## Cu3Sc2AlO6 in P6322
ML-hybrid DFT (HSE06) results
predicted band gap: 3.62 eV

## BiIn2PrS2Te in #186
ML-G0W0 with spin-orbit coupling results
remark: 4f levels left out
predicted band gap: 0.85 eV

## Cr34H24N6O10Zn2 in P-1
ML-hybrid DFT (HSE06) results
predicted band gap: 0.66 eV

## LaLuO12Ra3Si3 in #230
ML-hybrid DFT (HSE06) results
predicted band gap: 5.29 eV

## H2S2TeTh2 in #166
ML-hybrid DFT (HSE06) results
predicted band gap: 3.05 eV

## BaAg7FeV7F48 in C2/m
ML-hybrid DFT (HSE06) results
predicted band gap: 0.45 eV

## Hf2STeO8 in Pmmm
ML-hybrid DFT (HSE06) results
predicted band gap: 3.75 eV

## PbSe5Sr2W in #7
ML-HSE06+D3 results
predicted band gap: 0.67 eV

## GeIn4Te4 in #217
ML-hybrid DFT (HSE06) results
predicted band gap: 1.41 eV

## LiTlZn14S16 in P3m1
ML-hybrid DFT (HSE06) results
predicted band gap: 1.91 eV

## CdClSbTe2 in #11
ML-hybrid DFT (HSE06) results
predicted band gap: 1.24 eV

## Be2Lu2O8Zn in #5
ML-hybrid DFT (HSE06) results
predicted band gap: 5.25 eV

## Cu4KLu4Rb3S12 in #8
ML-hybrid DFT (HSE06) results
predicted band gap: 0.04 eV

## RuIn2 in P63/mmc
ML-HSE06+D3 results
predicted band gap: 0.00 eV

## Al4CaO8Pb in #44
ML-hybrid DFT (HSE06) results
predicted band gap: 5.30 eV

## Cl2MgN2 in #12
ML-hybrid DFT (HSE06) results
predicted band gap: 7.20 eV

## Ag2Bi4O7 in #68
ML-PBE0 results
predicted band gap: 3.44 eV

## palladium tetrafluoride in #19
ML-hybrid DFT (HSE06) results
predicted band gap: 2.78 eV

## O8SnW2 in #12
an ML model of an optimally tuned hybrid with spin-orbit coupling results
predicted band gap: 5.59 eV

## In2O7Pt2 in #2
ML-evGW0 results
predicted band gap: 2.76 eV

## Ba2EuH4O12RuSi4 in #12
ML-hybrid DFT (HSE06) results
predicted band gap: 2.04 eV

## SrHgCl4 in I41/a
ML-hybrid DFT (HSE06) results
predicted band gap: 4.09 eV

## GaO48Sc31 in #146
ML-hybrid DFT (HSE06) results
predicted band gap: 5.83 eV

## CaLu2O4 in #227
ML-DD-RSH-CAM with spin-orbit coupling results
predicted band gap: 7.01 eV

## HfLa2MgO6 in #14
ML-hybrid DFT (HSE06) results
predicted band gap: 6.28 eV

## AgClDy14H14Mo4O6 in #15
ML-hybrid DFT (HSE06) results
remark: 4f levels left out
predicted band gap: 0.25 eV

## Ga2In5Lu5S17Te in #1
ML-hybrid DFT (HSE06) results
predicted band gap: 2.60 eV

## MoN4Zn3 in #2
ML-hybrid DFT (HSE06) results
predicted band gap: 2.59 eV

## Ga2HfO8Sr3 in #164
ML-hybrid DFT (HSE06) results
predicted band gap: 5.05 eV

## C26H29HgNO3 in P1
ML-hybrid DFT (HSE06) results
predicted band gap: 3.99 eV

## Cs3GdF6 in I4/m
ML-hybrid DFT (HSE06) results
predicted band gap: 7.66 eV

## Al3MoN8WY in #15
ML-hybrid DFT (HSE06) results
predicted band gap: 3.02 eV